compound & symmetry & method & Abbe number V$_{d}$ \\
\hline
tetragonal Ag1 Cd1 Cl6 Ge1 Li1 & I-4 & ML-r2SCAN+rVV10 shifted to the HSE06 gap & 20.7 \\
K$_{2}$MnSrBr$_{6}$ & P$\bar{1}$ & ML-r2SCAN+U+rVV10 shifted to the HSE06 gap & 33.1 \\
MgF$_{4}$ & C2/m & ML-r2SCAN shifted to the HSE06 gap & 52.9 \\
RbLiI$_{2}$ & R$\bar{3}$m & ML-r2SCAN+rVV10 shifted to the HSE06 gap & 27.1 \\
Ba$_{3}$Se$_{2}$O & C2/c & ML-r2SCAN+rVV10 shifted to the HSE06 gap & 12.9 \\
Mg2AlGa6AgSe11 & P1 & ML-r2SCAN shifted to the HSE06 gap & 9.2 \\
Cs$_{2}$MnSnBr$_{6}$ & R$\bar{3}$ & ML-r2SCAN+U+rVV10 shifted to the HSE06 gap & 12.0 \\
Fr$_{4}$BrCl$_{3}$ & Pmc2$_{1}$ & ML-r2SCAN shifted to the HSE06 gap + SOC & 39.5 \\
LaCdSnI$_{2}$Br$_{5}$ & Cm & ML-r2SCAN shifted to the HSE06 gap + SOC & 10.0 \\
K$_{2}$AcCoO$_{4}$ & I$\bar{4}$ & ML-r2SCAN+U shifted to the HSE06 gap & 13.2 \\
TmBi$_{2}$W$_{3}$Br$_{3}$O$_{12}$ & P$\bar{1}$ & ML-r2SCAN shifted to the HSE06 gap & 18.1 \\
CaBiAlB$_{2}$S$_{7}$ & Cmm2 & ML-r2SCAN shifted to the HSE06 gap & 10.0 \\
P$_{4}$H$_{5}$N$_{3}$O$_{5}$ & Cmc2$_{1}$ & ML-r2SCAN+rVV10 shifted to the HSE06 gap & 59.9 \\
BaTi(AsO$_{4}$)$_{2}$ & P$\bar{3}$ & ML-r2SCAN shifted to the HSE06 gap & 28.8 \\
LiBeVO$_{4}$ & I$\bar{4}$ & ML-r2SCAN shifted to the HSE06 gap & 27.2 \\
RbSrUCl$_{6}$ & P$\bar{3}$1c & ML-r2SCAN+U shifted to the HSE06 gap & 23.9 \\
LiLu2Br7 & P-1 & ML-r2SCAN shifted to the HSE06 gap + SOC & 29.6 \\
H$_{14}$C$_{6}$N$_{4}$O$_{9}$ & Pnma & ML-r2SCAN+rVV10 shifted to the HSE06 gap & 37.5 \\
NaErO$_{2}$ & Pnma & ML-r2SCAN shifted to the HSE06 gap & 45.6 \\
C$_{16}$H$_{12}$FNO$_{3}$ & P$\bar{1}$ & ML-r2SCAN+rVV10 shifted to the HSE06 gap & 13.3 \\
YCr(NO$_{4}$)$_{2}$ & P$\bar{3}$m1 & ML-r2SCAN+U shifted to the HSE06 gap & 32.3 \\
NaCa$_{2}$CeBr$_{8}$ & P2/m & ML-r2SCAN+rVV10 shifted to the HSE06 gap & 48.7 \\
C15H15BrN4 & P21/m & ML-r2SCAN+rVV10 shifted to the HSE06 gap & 17.8 \\
CsRbCa2HfNb2O10 & P21 & ML-r2SCAN shifted to the HSE06 gap & 33.8 \\